Crystal  Space group  Case  Method  Isochoric heat capacity per unit volume [MJ/(m³ K)]
monoclinic CuPdO$_3$  No. 12  at 300 kelvin  ML-r2SCAN+U  2.85
tetragonal CuFe$_2$GaTe$_4$  No. 121  at 300 kelvin  ML-r2SCAN+rVV10  1.46
rhombohedral Bi$_2$Ge$_3$Te$_6$  No. 160  at 300 kelvin  ML-r2SCAN+rVV10  1.32
cubic K$_2$TeCl$_6$  No. 225  at 300 kelvin  ML-r2SCAN+rVV10  1.44
BaCdP2O7  P-1  at 300 K  ML-DFT (r2SCAN)  2.08
tetragonal Li$_8$Ta$_6$O$_{19}$  No. 87  at 300 kelvin  ML-DFT (r2SCAN)  2.83
tetragonal ZnAl$_2$SiAs$_4$  No. 121  at 300 kelvin  ML-DFT (r2SCAN)  1.66
monoclinic PrY$_3$S$_6$  No. 11  at 300 kelvin  ML-DFT (r2SCAN)  1.60
Rb8HfSi12Ge3O36  P21  at 300 K  ML-DFT (r2SCAN)  1.82
Fe2OS2  P21/c  at 300 K  ML-DFT (r2SCAN)  2.32
cubic K$_2$SiBS$_6$  No. 223  at 300 kelvin  ML-DFT (r2SCAN)  1.40
double perovskite Bi$_2$NiMnO$_6$  No. 14  at 300 kelvin  ML-r2SCAN+U  2.93